amorphous Sr68Zr23Ta9 oxide by ML-r2SCAN+rVV10 (remark: a learned potential made the glass) -> gravimetric density 5.00 g/cm³
a-Al2O3–Ga2O3 (84 mol% Al2O3, 16 mol% Ga2O3) by ML-r2SCAN+rVV10 (remark: a learned potential made the glass) -> gravimetric density 3.53 g/cm³
amorphous Fe55Pd16Ni29 by ML-DFT (r2SCAN) (remark: a learned potential made the glass) -> gravimetric density 8.68 g/cm³
amorphous Si60Co19Zn15W6 oxide by ML-r2SCAN+rVV10 (remark: a learned potential made the glass) -> gravimetric density 3.26 g/cm³
amorphous Zr64La30P6 oxide by ML-r2SCAN+rVV10 (remark: a learned potential made the glass) -> gravimetric density 5.56 g/cm³
amorphous Ge58Te39Se3 by ML-r2SCAN+rVV10 (remark: a learned potential made the glass) -> gravimetric density 5.44 g/cm³
a-(La2O3)0.59(In2O3)0.314(SnO2)0.095 by ML-r2SCAN+rVV10 (remark: a learned potential made the glass) -> gravimetric density 6.39 g/cm³
a-Al0.74Si0.14La0.12O0.628N0.628 by ML-r2SCAN+rVV10 (remark: a learned potential made the glass) -> gravimetric density 3.67 g/cm³